Estimates, from a fitted model

Columns: ML-estimated average volume per atom [Å³]; ML-estimated Young's modulus E [GPa]; ML-estimated highest phonon frequency [cm⁻¹]; ML-estimated room-temperature thermal conductivity [W m⁻¹ K⁻¹]; ML-estimated isotropic shear modulus [GPa]
F7HLi3NbO2 | 10.82 64 1340 1.46 25.6
ClCsNO4Os | 20.0 22.5 1447 1.27 8.7
CsScV2O7 | 16.77 70 984 2.02 27.0
Cu3Ga8Sb3 | 19.58 82 213 29.2 31.0
In5Au6 | 20.7 62 157 42.2 20.8
Mg18S5Si13 (P-62m, hexagonal) | 19.37 94 372 5.0 38.5
SrTlPO4 | 15.39 63 1028 1.45 25.3
CuNaTa3Te9 (I-43d, cubic) | 27.8 44.0 223 0.78 17.1
InH10Br3O14 | 11.43 30.1 2408 1.19 12.0
Sr2CaSi4B2S14 | 21.3 57 775 1.05 22.2
CdH2C6Cl3O2 | 15.45 16.9 2981 1.53 6.7
Bi7H8NiZr3 | 18.13 59 1355 1.43 23.0
Ag3As5O35W7 | 13.26 87 1073 1.90 33.0
CF3Sb | 16.91 15.1 1179 1.42 6.0
CrPrSi3 | 16.93 172 423 4.86 70
K2Li2O4Si | 13.02 74 934 1.67 29.5
B4BaI3KO6 | 21.5 32.3 1624 1.69 12.8
Cs2H5Mn7O14 | 11.61 92 2178 2.18 36.5
Br7CoCs3Eu | 37.5 17.4 204 0.54 6.7
SmSbO4 | 13.16 170 749 5.2 66
B2CdO9Sr2Te | 12.65 107 1243 1.71 41.8
C2H5PN0.92O0.08Cl | 11.55 15.0 3019 1.90 5.9
InMgSc2 | 22.4 89 260 26.8 35.6
O8P2SrZr | 13.41 112 1187 2.95 45.8